Estimates for ideal, clean interfaces

cubic MgAg(110) on a tetragonal tungsten disilicide (001) substrate
functional: surrogate r2SCAN+rVV10
ideal work of separation: 2.45 J m⁻²

Fm-3m TiC(100) on I4/mcm Pt3Ge(211)
functional: surrogate r2SCAN+rVV10
ideal work of separation: 2.86 J m⁻²

monoclinic tantalum diarsenide (10-1) on a trigonal palladium ditelluride (0001) substrate
functional: surrogate r2SCAN+rVV10
ideal work of separation: 0.7 J m⁻²

cubic YPd3(111) on a rhombohedral calcium carbonate (0001) substrate
functional: surrogate r2SCAN+rVV10
remark: this method failed a lab check: work of separation
ideal work of separation: 0.82 J m⁻²

R-3m PtCoO2(0001) on Imm2 Cu2SnTe3(010)
functional: surrogate r2SCAN+rVV10
ideal work of separation: 3.01 J m⁻²

trigonal beryllium fluoride (10-11) on an orthorhombic AgCd2GaS4(100) substrate
functional: surrogate r2SCAN+rVV10
ideal work of separation: 0.59 J m⁻²

cubic thorium(111) on a hexagonal nickel antimonide (10-10) substrate
functional: surrogate r2SCAN+rVV10
ideal work of separation: 2.51 J m⁻²

orthorhombic titanium monosilicide (210) on an orthorhombic iron diphosphide (010) substrate
functional: surrogate r2SCAN+rVV10
remark: this method failed a lab check: work of separation
ideal work of separation: 2.53 J m⁻²

tetragonal barium molybdate (001) on a cubic cesium chloride (100) substrate
functional: surrogate r2SCAN+rVV10
ideal work of separation: 0.57 J m⁻²

tetragonal molybdenum dioxide (101) on a trigonal discandium carbide (0001) substrate
functional: surrogate r2SCAN+rVV10
ideal work of separation: 3.92 J m⁻²

tetragonal SrGa4(103) on a cubic niobium nitride (100) substrate
functional: surrogate r2SCAN+rVV10
ideal work of separation: 1.22 J m⁻²

cubic potassium(110) on a cubic PtIn2(111) substrate
functional: surrogate r2SCAN+rVV10
ideal work of separation: 0.92 J m⁻²

tetragonal ditungsten boride (101) on a hexagonal magnesium telluride (10-10) substrate
functional: surrogate r2SCAN+rVV10
remark: this method failed a lab check: work of separation
ideal work of separation: 1.51 J m⁻²

Im-3m Li(111) on Fm-3m Au(110)
functional: surrogate r2SCAN+rVV10
ideal work of separation: 3.09 J m⁻²

cubic calcium selenide (100) on a cubic ruthenium monosilicide (100) substrate
functional: surrogate r2SCAN+rVV10
ideal work of separation: 1.06 J m⁻²

monoclinic Ir4Si5(10-1) on an orthorhombic Nb2B3(010) substrate
functional: surrogate r2SCAN+rVV10
ideal work of separation: 3.81 J m⁻²

cubic ErMg(111) on a hexagonal beryllium oxide (10-10) substrate
functional: surrogate r2SCAN+rVV10
remark: this method failed a lab check: work of separation
ideal work of separation: 1.61 J m⁻²

orthorhombic yttrium monosilicide (111) on a cubic titanium carbide (100) substrate
functional: surrogate r2SCAN+rVV10
ideal work of separation: 1.84 J m⁻²

hexagonal hafnium(0001) on a rhombohedral yttrium oxyfluoride (0001) substrate
functional: surrogate r2SCAN+rVV10
remark: this method failed a lab check: work of separation
ideal work of separation: 0.8 J m⁻²

cubic LaPb3(111) on a cubic germanium(111) substrate
functional: surrogate r2SCAN+rVV10
remark: this method failed a lab check: work of separation
ideal work of separation: 1.64 J m⁻²

cubic NdCd(110) on an orthorhombic Rb2PtS2(001) substrate
functional: surrogate r2SCAN+rVV10
remark: this method failed a lab check: work of separation
ideal work of separation: 0.49 J m⁻²

cubic rubidium hydride (110) on a cubic LuNiSb(110) substrate
functional: surrogate r2SCAN+rVV10
ideal work of separation: 1.27 J m⁻²

monoclinic Co2Al9(101) on a cubic niobium nitride (100) substrate
functional: surrogate r2SCAN+rVV10
ideal work of separation: 2.25 J m⁻²

P6/mmm YB2(10-10) on P-6m2 ZrTe(10-10)
functional: surrogate r2SCAN+rVV10
ideal work of separation: 1.72 J m⁻²

Pm-3m PaIr3(100) on Fm-3m LiCl(100)
functional: surrogate r2SCAN+rVV10
remark: this method failed a lab check: work of separation
ideal work of separation: 0.65 J m⁻²

cubic barium oxide (100) on a monoclinic zirconium triselenide (001) substrate
functional: surrogate r2SCAN+rVV10
ideal work of separation: 0.44 J m⁻²

orthorhombic Ti6Ge5(010) on a hexagonal titanium aluminum carbide 312 (0001) substrate
functional: surrogate r2SCAN+rVV10
ideal work of separation: 3.96 J m⁻²

P6/mmm YGa2(10-11) on I4/mmm Pt2Si(101)
functional: surrogate r2SCAN+rVV10
ideal work of separation: 2.57 J m⁻²

monoclinic tantalum diarsenide (20-1) on a cubic molybdenum(100) substrate
functional: surrogate r2SCAN+rVV10
ideal work of separation: 3.71 J m⁻²

hexagonal Zr2InN(10-10) on a rhombohedral KHoS2(10-14) substrate
functional: surrogate r2SCAN+rVV10
remark: this method failed a lab check: work of separation
ideal work of separation: 0.72 J m⁻²

cubic tantalum nitride (100) on a rhombohedral sodium bifluoride (11-20) substrate
functional: surrogate r2SCAN+rVV10
remark: this method failed a lab check: work of separation
ideal work of separation: 0.63 J m⁻²

hexagonal osmium(0001) on a rhombohedral calcium stannate (0001) substrate
functional: surrogate r2SCAN+rVV10
remark: this method failed a lab check: work of separation
ideal work of separation: 0.62 J m⁻²